melt-quenched amorphous Hf0.78Ga0.13Si0.09O0.77N0.77; ML-r2SCAN+rVV10 (remark: a learned potential made the glass); density 9.03 g/cm3
melt-quenched amorphous Sc2O3–HfO2–La2O3 (46.2 mol% Sc2O3, 48.5 mol% HfO2, 5.3 mol% La2O3); ML-r2SCAN+rVV10 (remark: a learned potential made the glass); density 6.07 g/cm3
amorphous Ti58Zr42 oxide; ML-r2SCAN+rVV10 (remark: a learned potential made the glass); density 4.65 g/cm3
melt-quenched amorphous Al2O3-ZrO2 (molar ratio 81.8:18.2); ML-r2SCAN+rVV10 (remark: a learned potential made the glass); density 3.47 g/cm3
melt-quenched amorphous Te65Sn23Ge12; ML-r2SCAN+rVV10 (remark: a learned potential made the glass); density 5.81 g/cm3
amorphous P4Se73Ta23; ML-r2SCAN+rVV10 (remark: a learned potential made the glass); density 5.93 g/cm3
a-W59Zr22Fe19; ML-DFT (r2SCAN) (remark: a learned potential made the glass); density 13.86 g/cm3
melt-quenched amorphous Al0.5In0.37Ti0.13O1.43N0.09; ML-r2SCAN+rVV10 (remark: a learned potential made the glass); density 4.77 g/cm3
melt-quenched amorphous Al2O3–TeO2 (53.8 mol% Al2O3, 46.2 mol% TeO2); ML-r2SCAN+rVV10 (remark: a learned potential made the glass); density 4.15 g/cm3
amorphous Si89La6Ti5 oxide; ML-r2SCAN+rVV10 (remark: a learned potential made the glass); density 2.53 g/cm3
amorphous Al43Hf33Y24 oxide; ML-r2SCAN+rVV10 (remark: a learned potential made the glass); density 6.09 g/cm3
melt-quenched amorphous Al0.48Sn0.32Ge0.11B0.09O0.97N0.5; ML-r2SCAN+rVV10 (remark: a learned potential made the glass); density 4.62 g/cm3